Machine-learning estimates, not calculations

orthorhombic BaGeO₃(001)/orthorhombic TaVO₅(100) interface / surrogate r2SCAN+rVV10 / work of separation: 0.3 J/m²
AgMg(110) on BN(110) (zinc blende structure) / surrogate r2SCAN+rVV10 (remark: this method failed its lab check) / work of separation: 1 J/m²
cubic LuPd(110)/monoclinic BiVO₄(110) interface / surrogate r2SCAN+rVV10 (remark: this method failed a lab check: work of separation) / work of separation: 2.6 J/m²
Pnma Ir3Si4(100) on R-3 La4Ti3O12(10-14) / surrogate r2SCAN+rVV10 (remark: this method failed a lab check: work of separation) / work of separation: 1.9 J/m²
orthorhombic PdSe₂(001)/tetragonal Ba₂CaWO₆(110) interface / surrogate r2SCAN+rVV10 / work of separation: 0.7 J/m²
hexagonal CuS(0001)/orthorhombic Ru₂Si(001) interface / surrogate r2SCAN+rVV10 / work of separation: 2.4 J/m²
monoclinic Pb₂O₃(10-1)/cubic NiO(100) interface / surrogate r2SCAN+rVV10 / work of separation: 1.1 J/m²
CoAl(110)–SnO₂(100) (rutile structure) interface / surrogate r2SCAN+rVV10 (remark: this method failed a lab check: a work of adhesion's change between two substrates) / work of separation: 2.8 J/m²
hexagonal GaN(0001)A/rhombohedral LiRhO₂(0001) interface / surrogate r2SCAN+rVV10 / work of separation: 2.4 J/m²
tetragonal TiGa₃(001)/orthorhombic YScO₃(100) interface / surrogate r2SCAN+rVV10 (remark: this method failed a lab check: work of separation) / work of separation: 1.6 J/m²
cubic Cu₃Au(100)/hexagonal VB₂(10-12) interface / surrogate r2SCAN+rVV10 / work of separation: 3.9 J/m²
P-6m2 MoP(10-11) on P-3m1 SrMg2N2(0001) / surrogate r2SCAN+rVV10 (remark: this method failed a lab check: work of separation) / work of separation: 2 J/m²